Predictions of a model fitted to DFT for materials that may not exist (not calculations):

| Crystal | Space group | Functional | Energy distance to the next-lowest conduction band with the same spin orientation [eV] |
|---|---|---|---|
| Cs7Fe8PoBr6F28 | P-1 | ML-r2SCAN+U+rVV10 | 0.0 |
| monoclinic CoBi(PO4)2 | P2_1/m, No. 11 | ML-r2SCAN+U | 0.0 |
| monoclinic HoCrBi2Te6 | P2_1/m, No. 11 | ML-r2SCAN+rVV10 | 0.0 |
| Na2ScCeO4 | P2/m | ML-r2SCAN+rVV10 | 0.2 |
| cubic CuZnF3 | Pm-3n, No. 223 | ML-r2SCAN+U+rVV10 | 2.2 |
| triclinic K4CrPaO6 | P1, No. 1 | ML-r2SCAN+U | 0.1 |
| rhombohedral MgCo2SbO6 | R3, No. 146 | ML-r2SCAN+U | 0.1 |
| rhombohedral Pa2CoPu3O12 | R-3m, No. 166 | ML-r²SCAN | 0.0 |
| tetragonal K4Cu3O2(BO3) | P-4, No. 81 | ML-r2SCAN+U | 0.4 |
| trigonal FrLaEuH6 | P3, No. 143 | ML-r²SCAN | 0.6 |
| monoclinic Sr2CuRhO6 | C2/m, No. 12 | ML-r²SCAN | 0.1 |
| ZnAlV2O6 | R3 | ML-r2SCAN+U | 0.1 |
| RaMgMnB6O12 | P-1 | ML-r2SCAN+U | 0.8 |
| triclinic BaRuF6 | P-1, No. 2 | ML-r²SCAN | 0.0 |
| K2CaUSe4 | P-3m1 | ML-r2SCAN+rVV10 | 0.1 |
| NaCo4PdRhF14 | P1 | ML-r2SCAN+U | 0.2 |
| FeCr3Sb2(PO4)6 | P1 | ML-r2SCAN+U | 0.1 |
| monoclinic Tl2NiPu3O12 | C2/m, No. 12 | ML-r²SCAN | 0.1 |
| monoclinic RbPb2UBr8 | P2/m, No. 10 | ML-r2SCAN+rVV10 | 0.1 |
| triclinic C12H24Cl2N4NiO18Ca2 | P-1, No. 2 | ML-r2SCAN+U+rVV10 | 0.1 |
| triclinic ClH4V3O7 | P-1, No. 2 | ML-r2SCAN+U+rVV10 | 0.0 |
| Ra2UFeO6 | I4/mmm | ML-r2SCAN+U | 0.0 |
| triclinic Li2CuW2O8 | P-1, No. 2 | ML-r²SCAN | 1.5 |
| trigonal Fr2OsBr6 | P-3m1, No. 164 | ML-r²SCAN | 0.0 |